Formula & Space group & Theory & Spectral reflectance R(λ) at 650 nm [%] \\
\hline
As₂Se & P-3m1 & ML-r²SCAN+rVV10 & 56.1 \\